# Values estimated by a neural network

Si<sub>0.34</sub>As<sub>0.11</sub>Te<sub>0.09</sub>Se<sub>0.46</sub> glass / ML-r²SCAN+rVV10 (remark: a learned potential made the glass) / gravimetric density: 3.54 g/cc
amorphous Ca46Zr31Cu23 / ML-DFT-r2SCAN (remark: a learned potential made the glass) / gravimetric density: 3.44 g/cc
Si<sub>0.59</sub>K<sub>0.28</sub>Na<sub>0.09</sub>Li<sub>0.04</sub>O<sub>1.385</sub> glass / ML-r²SCAN+rVV10 (remark: a learned potential made the glass) / gravimetric density: 2.28 g/cc
Ga<sub>0.08</sub>Bi<sub>0.07</sub>Se<sub>0.85</sub> glass / ML-r²SCAN+rVV10 (remark: a learned potential made the glass) / gravimetric density: 4.59 g/cc
Cu<sub>0.58</sub>W<sub>0.42</sub> glass / ML-DFT-r2SCAN (remark: a learned potential made the glass) / gravimetric density: 13.89 g/cc
amorphous Hf67Lu22La11 oxide / ML-r²SCAN+rVV10 (remark: a learned potential made the glass) / gravimetric density: 9.02 g/cc
amorphous Ge45Zr42N13 oxide / ML-r²SCAN+rVV10 (remark: a learned potential made the glass) / gravimetric density: 4.59 g/cc
amorphous Hf91Ta6As3 oxide / ML-r²SCAN+rVV10 (remark: a learned potential made the glass) / gravimetric density: 9.30 g/cc
Ge<sub>0.36</sub>Te<sub>0.33</sub>S<sub>0.31</sub> glass / ML-r²SCAN+rVV10 (remark: a learned potential made the glass) / gravimetric density: 4.33 g/cc
Te<sub>0.82</sub>Bi<sub>0.15</sub>Si<sub>0.03</sub>O<sub>1.925</sub> glass / ML-r²SCAN+rVV10 (remark: a learned potential made the glass) / gravimetric density: 5.98 g/cc
Te<sub>0.6</sub>Zr<sub>0.24</sub>La<sub>0.16</sub>O<sub>1.92</sub> glass / ML-r²SCAN+rVV10 (remark: a learned potential made the glass) / gravimetric density: 5.46 g/cc
Lu<sub>0.41</sub>Y<sub>0.32</sub>Zr<sub>0.27</sub>O<sub>1.635</sub> glass / ML-r²SCAN+rVV10 (remark: a learned potential made the glass) / gravimetric density: 6.88 g/cc
Ag<sub>0.42</sub>Ge<sub>0.23</sub>S<sub>0.35</sub> glass / ML-r²SCAN+rVV10 (remark: a learned potential made the glass) / gravimetric density: 6.14 g/cc
amorphous W32Ni31P22B15 / ML-DFT-r2SCAN (remark: a learned potential made the glass) / gravimetric density: 11.52 g/cc
Zn<sub>0.66</sub>Ge<sub>0.27</sub>Hf<sub>0.07</sub>O<sub>1.34</sub> glass / ML-r²SCAN+rVV10 (remark: a learned potential made the glass) / gravimetric density: 5.59 g/cc
amorphous As12Ge5Se75S8 / ML-r²SCAN+rVV10 (remark: a learned potential made the glass) / gravimetric density: 4.09 g/cc
Ti<sub>0.42</sub>Nb<sub>0.31</sub>Si<sub>0.27</sub>O<sub>2.155</sub> glass / ML-r²SCAN+rVV10 (remark: a learned potential made the glass) / gravimetric density: 3.57 g/cc
Fe<sub>0.52</sub>Pd<sub>0.23</sub>B<sub>0.25</sub> glass / ML-DFT-r2SCAN (remark: a learned potential made the glass) / gravimetric density: 8.22 g/cc
Hf<sub>0.8</sub>Nb<sub>0.16</sub>Si<sub>0.04</sub>O<sub>2.08</sub> glass / ML-r²SCAN+rVV10 (remark: a learned potential made the glass) / gravimetric density: 8.35 g/cc
amorphous Ge5Ag4Te76S15 / ML-r²SCAN+rVV10 (remark: a learned potential made the glass) / gravimetric density: 5.46 g/cc
Si<sub>0.66</sub>Zr<sub>0.23</sub>B<sub>0.11</sub>O<sub>1.945</sub> glass / ML-r²SCAN+rVV10 (remark: a learned potential made the glass) / gravimetric density: 2.82 g/cc
Si<sub>0.39</sub>Al<sub>0.33</sub>In<sub>0.14</sub>Ge<sub>0.14</sub>O<sub>1.765</sub> glass / ML-r²SCAN+rVV10 (remark: a learned potential made the glass) / gravimetric density: 3.39 g/cc
amorphous Hf34Ge24In24Ga18 oxide / ML-r²SCAN+rVV10 (remark: a learned potential made the glass) / gravimetric density: 6.87 g/cc
Ni<sub>0.55</sub>Po<sub>0.35</sub>Cu<sub>0.1</sub> glass / ML-DFT-r2SCAN (remark: a learned potential made the glass) / gravimetric density: 9.37 g/cc
amorphous Zr54La34Si12 / ML-DFT-r2SCAN (remark: a learned potential made the glass) / gravimetric density: 6.22 g/cc
amorphous Fe69Hf17Si14 / ML-DFT-r2SCAN (remark: a learned potential made the glass) / gravimetric density: 9.01 g/cc
amorphous Al45Hf30Si21Ti4 oxide / ML-r²SCAN+rVV10 (remark: a learned potential made the glass) / gravimetric density: 5.10 g/cc
HfZrYO<sub>x</sub>N<sub>y</sub> glass (Hf:Zr:Y = 76:17:7, O:N = 76:24) / ML-r²SCAN+rVV10 (remark: a learned potential made the glass) / gravimetric density: 8.77 g/cc
amorphous Mg59N41 oxynitride with 40% N / ML-r²SCAN+rVV10 (remark: a learned potential made the glass) / gravimetric density: 3.09 g/cc
Hf<sub>0.76</sub>Ta<sub>0.17</sub>Al<sub>0.07</sub>O<sub>2.05</sub> glass / ML-r²SCAN+rVV10 (remark: a learned potential made the glass) / gravimetric density: 8.93 g/cc
amorphous Si52Mg48 oxynitride with 48% N / ML-r²SCAN+rVV10 (remark: a learned potential made the glass) / gravimetric density: 2.89 g/cc
La<sub>0.78</sub>Y<sub>0.12</sub>Ti<sub>0.1</sub>O<sub>1.55</sub> glass / ML-r²SCAN+rVV10 (remark: a learned potential made the glass) / gravimetric density: 5.94 g/cc